Machine-learning estimates, not calculations

crystal	method	remark	W_sep [J/m^2]
In(101) on BaWO4(101) (scheelite structure)	estimated r2SCAN+rVV10	this method failed a lab check: a work of adhesion's change between two substrates	0.4
P4/mmm Sr2Nb5O9(001) on Pm-3m ScAl3(111)	estimated r2SCAN+rVV10	-	1.4
P63/mmc La(0001) on P4/nmm BiOCl(001)	estimated r2SCAN+rVV10	this method failed a lab check: work of separation	0.9
tetragonal NbAs(001)/rhombohedral Ga3PO7(11-20)	estimated r2SCAN+rVV10	this method failed a lab check: work of separation	3.5
Mn5Si3-type Y5Si3(0001)/cubic FeRh(111)	estimated r2SCAN+rVV10	-	3.3
cubic Nb3Sn(110)/orthorhombic AlGaN2(100) [wurtzite (11-20)]	estimated r2SCAN+rVV10	this method failed a lab check: work of separation	3.3
P63/mmc Ta2GaC(0001) on Fd-3m LaNi2(110)	estimated r2SCAN+rVV10	-	4.1
rhombohedral NaInSe2(10-11)/trigonal Pr2O3(01-11)	estimated r2SCAN+rVV10	-	0.9